* As4S4 (space group C2/c, No. 15), point defect H(i): an ML model of the study of a defect (r2SCAN+rVV10, against HSE06's band edges) (remark: further charges may be stable) ΔE_f of the defect at midgap under optimal growth conditions for its formation 1.54 eV
* Hf5Ge4P6Rh10 (space group P-3m1, No. 164): ML-PBEsol intrinsic resistivity at 300 K 62 μΩ·cm